# Approximate values from a learned model for real and hypothetical materials

| Crystal | Symmetry | Case | Theory | Remark | Result |
|---|---|---|---|---|---|
| Sc6Al3Si9Ni4 | Pm-3m | Al and Si on each other's sites, charge: 0 | ML-r2SCAN meta-GGA | - | close anti-site pair energy 0.19 eV |
| BeCd3Se4 | No. 215 | Cd-site vacancy | ML-HSE06 hybrid DFT | further charges may be stable | acceptor ionization energy (0/−) 0.83 eV |
| cubic GaP(110)/scheelite-type SrZnF4(001) interface | - | - | ML-r2SCAN+rVV10 with HSE06 band edges | - | valence band offset Ev(GaP) − Ev(SrZnF4) 5.16 eV |
| C8H4F6O4Zn | P64 | - | ML-r2SCAN+rVV10 | - | electron effective mass m* 5.6 m_0 |
| IrCuO4 | No. 109 | - | ML-r2SCAN meta-GGA | - | formation energy per atom -0.72 eV/atom |
| Ag2CuLiP4S12 | No. 14 | - | ML-r2SCAN meta-GGA | - | formation energy per atom -0.36 eV/atom |
| Ra4Ge2O7F2 | P21/c | Al on Ge's site | ML-r2SCAN with HSE06 band edges | further charges may be stable | acceptor ionization energy (0/−) 1.37 eV |
| amorphous Cu75Zr17Ti8 oxide | - | - | ML-r2SCAN+rVV10 | a learned potential made the glass | formation energy per atom (E_form) -1.93 eV/atom |
| Sn4ScIr3La2 | No. 115 | - | ML-r2SCAN meta-GGA | - | formation energy per atom -0.73 eV/atom |
| MoIr3/ZnO(0001) | - | - | ML-r2SCAN meta-GGA | - | energy per unit interface area 2.29 J/m2 |
| BaSrTiO4 | P-4 | - | ML-r2SCAN meta-GGA | - | bulk modulus B 80 GPa |
| amorphous Al–Si–O–N (25.9 at.% Al, 15.2 at.% Si, 38.3 at.% O and 20.6 at.% N) | - | - | ML-r2SCAN with HSE06's shift | a learned potential made the glass; this method failed a lab check | estimated Tauc-plot optical bandgap 5.09 eV |
| CdNaRbO2 | No. 15 | - | ML-r2SCAN+rVV10 | - | estimated band-gap energy 1.62 eV |
| SrK2F4 | No. 55 | - | ML-HSE06 hybrid DFT | - | clamped-ion dielectric permittivity ε(∞) 1.92 |
| K2SeS2O6 | No. 2 | - | ML-r2SCAN meta-GGA | - | mh* 9.4 m_0 |
| Cd3Na14Sb4O20 | No. 1 | - | ML-HSE06 hybrid DFT | - | estimated band-gap energy 3.05 eV |
| Ca2O5S | No. 1 | O diffusion via vacancies, ion charge: -2, path: the easiest | ML-HSE06 on a learned potential's paths | - | migration barrier Em 0.62 eV |
| chalcopyrite ZnSiSb2(110) contacted by hexagonal Ti5Si3(0001) | - | - | ML-r2SCAN+rVV10 with HSE06 band edges | this method failed a lab check | n-type Schottky barrier 0.80 eV |
| monolayer HfSe2 on TaSe2 | - | - | ML-r2SCAN+rVV10 | - | Wad (unrelaxed) 0.26 J/m2 |
| Pnma ZrGe(001) on Fm-3m Ar(111), fit 4 | - | - | ML-r2SCAN+rVV10 | this method failed a lab check | work of separation 0.17 J/m2 |
| CrSc24Se23S24 | No. 1 | Se-site vacancy | ML-r2SCAN with HSE06 band edges | further charges may be stable | acceptor ionization energy (0/−) 1.09 eV |
| Pr2Sc2Be3Sr2O11 | No. 1 | - | ML-r2SCAN meta-GGA | - | ε∞ (r2SCAN) 4.06 |
| Cu3P4S3Br3 | No. 62 | Se at the Br position | ML-HSE06 hybrid DFT | further charges may be stable | acceptor ionization energy (0/−) 1.24 eV |
| GaTlSe2 | No. 15 | - | ML-r2SCAN+rVV10 | without LO-TO splitting | highest-frequency Γ mode without LO–TO splitting 269 cm^-1 |